Surrogate-model predictions

Pnma SrNbO3 (010)/Fd-3m SrPd2 (100) interface by ML-estimated r2SCAN+rVV10 -> work of separation (WoS) 2.05 J/m2
P63/mmc Ti3SiC2 (0001)/Pm-3m TiIr3 (111) interface by ML-estimated r2SCAN+rVV10 -> work of separation (WoS) 5.58 J/m2
Pm-3m NbIr3 (100)/Pnma SrNbO3 (100) interface by ML-estimated r2SCAN+rVV10 -> work of separation (WoS) 3.38 J/m2
Pnma TlF3 (101)/C2/c Ta2O5 (110) interface by ML-estimated r2SCAN+rVV10 -> work of separation (WoS) 1.11 J/m2